At the ML-DFT-r2SCAN level, Zn2Ga9Y (P4/mmm) shows a bulk over shear modulus of 4.60.